ML estimates for real and hypothetical materials (not first-principles results)

Calculations on orthorhombic AlScZnO4 in Imma with ML-DFT (r2SCAN) yield an ε_ion of 9.3.